Machine-learning estimates, not calculations

Calculations on Li2O(111) [Fm-3m] on AgScO2(0001) [R-3m] with ML-estimated r2SCAN+rVV10 yield an interface separation energy of 1.16 J m⁻².